{"formula": "Rh3Ru15Ga2Y16", "sg": "P4/mmm, tetragonal", "xc": "ML-r2SCAN", "ε2^inter(2 eV)": 11.6}
{"formula": "SnNi14Mg", "sg": "P2_1/c, monoclinic", "xc": "ML-r2SCAN", "min. plasma freq. [eV]": 3.75}